Properties predicted by machine learning for real and hypothetical materials

1. Sr₂CaIn₄Fe₂Ir₃ (Cmcm): ML-DFT (r2SCAN) elastic tensor component C66 31.5 GPa